ML-r²SCAN gives a (01-15)-oriented surface of rhombohedral Cd3B4O [No. 166] a surface energy σ of 0.77 J m-2.
ML-r2SCAN with hybrid band edges predicts that the interface between a-Mg0.6Ge0.4O1.4 and InGaAs2 (remark: a learned potential made the glass; this method failed a lab check) has a conduction-edge offset (Mg0.6Ge0.4O1.4 minus InGaAs2) of 2.00 eV.
ML-r²SCAN gives rhombohedral Ba5InGa15Ir3 [No. 160] a plasma frequency ω_p of 2.37 eV.
ML-r2SCAN+rVV10 predicts that the BaF2(111) (fluorite structure)/Ir(001) interface (remark: this method failed a lab check) has an interfacial work of separation of 0.66 J m-2.
ML-r2SCAN+rVV10 gives monolayer BiOCl on Al(110) an unrelaxed W_sep of 0.34 J m-2.
ML-r2SCAN+rVV10 gives cubic Mg3BeS4 [No. 215] a predicted bandgap energy of 4.00 eV.
ML-r²SCAN gives La dissolved in Co (hcp) at 400 K a free energy of solute segregation to grain boundaries of -1.80 eV.
ML-r²SCAN predicts that a neutral vacancy on the oxygen sublattice in orthorhombic manganese(II) metasilicate (MnSiO3) [No. 61] (oxygen-rich environment) has a ΔE_f of 5.60 eV.